- LiSrP3O9 (P-1), (10-2) surface, from the bulk band edges: ML-DFT-r2SCAN E_vac − E_VBM 8.28 eV
- rhombohedral ErGeO₃Si (R32): ML-DFT-r2SCAN conduction-band effective mass 0.73 m0
- 2L-SnSb₂Te₄: ML-r2SCAN+rVV10 (remark: this method failed a lab check) separation work 0.326 J m⁻²
- rhombohedral Al₆C₅ (aluminum carbide) (R3̄c), (0001) facet: ML-DFT-r2SCAN surface energy γ 1.07 J m⁻²
- orthorhombic Zn-Ag compound Zn₃Ag₂ (Cmcm): ML-r2SCAN+rVV10, from the Fermi surface average Drude plasma frequency 7.86 eV
- orthorhombic LiGaO₂ (lithium gallium oxide) (Pna2₁): ML-DFT-r2SCAN optical permittivity ε_opt 3.12
- monoclinic ZnMoO₄ (zinc molybdenum oxide) (C2/m), Ta substituting for Mo: ML-DFT-HSE06 (remark: further charges may be stable) trap level E_t − E_v (-/0) 1.26 eV
- monolayer PdS2 on Cu(110): ML-r2SCAN+rVV10 energy per unit area to separate the interface into unrelaxed slabs 1.32 J m⁻²
- tetragonal Cu₂MgSnSe₄ (copper magnesium tin selenide) (I4̄2m), neutral Se vacancy defect, Se-rich: ML-DFT-r2SCAN E_form 2.05 eV
- monoclinic Ag₂GeHgS₄ (Pc), Al substituting for Ge: ML-DFT-HSE06 (remark: further charges may be stable) trap level E_t − E_v (-/0) 0.05 eV
- CdZnTe₂(001) with a PdSn₄ overlayer: ML-DFT-r2SCAN γ_int 0.47 J m⁻²
- trigonal Ca₆Ra₃Se₇Te₂ (P3̄1m): ML-DFT-r2SCAN ε_elec from r2SCAN 5.13
- BaSnF₆(011̄2) covered by HfTe₃(001): ML-r2SCAN+rVV10 (remark: this method failed a lab check) interface separation energy 0.23 J m⁻²
- orthorhombic Ni-Ir compound Ni₅Ir₇ (Cmmm), (110) facet: an ML model of the study of adsorption in HSE06 (starting from r2SCAN's structures) HSE06 adsorption energy of N -0.47 eV
- tetragonal La₃VS₆ (lanthanum vanadium sulfide) (P4̄2c): ML-r2SCAN+U (remark: without LO-TO splitting) highest phonon wavenumber at q = 0 (without LO–TO splitting) 372 cm⁻¹
- La2Ni4ZnSi3 (P4mm): ML-DFT-r2SCAN plasma frequency 4.08 eV
- monoclinic BiFO₄S (C2/m): ML-DFT-r2SCAN (remark: without LO-TO splitting) highest phonon wavenumber at q = 0 (without LO–TO splitting) 1180 cm⁻¹
- cubic Ba₂AlNbO₆ (barium aluminum niobium oxide) (Fm3̄m), interstitial As: an ML model of the study of a defect (r2SCAN, against HSE06's band edges) (remark: further charges may be stable) defect formation energy at mid-gap under the most favorable growth conditions 6.11 eV
- monoclinic K₆O₇Si₂ (P2₁/c), Ag substituting for O: ML-DFT-HSE06 (remark: further charges may be stable) trap level E_t − E_v (-/0) 3.71 eV
- rhombohedral AlSbTeZn (R3m), (011̄2) facet, from the bulk band edges: ML-r2SCAN+rVV10 E_vac − E_VBM 5.17 eV
- Cu3Ta6Si4O26 (P-62m), Si on Ta's site, in the growth that favours it most: ML-r2SCAN with HSE06 band edges (remark: further charges may be stable) defect formation enthalpy with the Fermi energy at midgap 1.66 eV
- amorphous Si₂₂Sb₃₂Te₄₆ (at.%): ML-r2SCAN with HSE06's shift (remark: a learned potential made the glass; this method failed a lab check) predicted optical band gap E_g from the Tauc plot 0.71 eV
- CaGa2As2O7 (R32), (0001) surface: ML-r2SCAN+rVV10 E_vac − E_VBM 5.14 eV
- orthorhombic Sr₃Hf₂S₇ (strontium hafnium sulfide) (Cmmm): ML-DFT-HSE06 predicted electronic band gap 1.47 eV
- tetragonal Ac-Ir-In compound AcIr₂In₂ (P4/nmm), neutral In vacancy defect, In-rich: ML-DFT-r2SCAN E_form 1.98 eV
- tetragonal F₅NORb₂Ru (I4mm), (100) facet: ML-DFT-r2SCAN surface energy γ 0.16 J m⁻²
- monoclinic AgAsCa₃Sb₂Sr (C2/m): ML-r2SCAN and r2SCAN+rVV10 optical permittivity ε_opt 10.0
- tetragonal GaIr₈P₈Pd₇ (P4/mmm): ML-DFT-r2SCAN intrinsic resistivity at 300 K 36.5 μΩ-cm
- ZnSe/Al₀.₃₁₂₅Ga₀.₆₈₇₅As, (001) orientation, at the in-plane lattice constant of In₀.₁₂₅Al₀.₈₇₅As: ML-HSE06 + SOC (remark: this method failed a lab check) valence band offset E_v(ZnSe) − E_v(Al₀.₃₁₂₅Ga₀.₆₈₇₅As) -0.77 eV
- cubic Cs₄SiTe₄ (P4̄3n), temperature: 300: ML-DFT-r2SCAN mean κ_lat at 300 K with no phonon–isotope scattering (r2SCAN phonon BTE) 0.278 W m⁻¹ K⁻¹
- Sr3Ga2Sb4 (C2/c): ML-r2SCAN+rVV10 (remark: without LO-TO splitting) highest phonon wavenumber at q = 0 (without LO–TO splitting) 210 cm⁻¹
- tetragonal YSi₂(101)/triclinic HfZrO₄(001) [baddeleyite (001)] contact: ML-r2SCAN+rVV10 with HSE06 band edges (remark: this method failed a lab check) Schottky barrier Φ_n 1.05 eV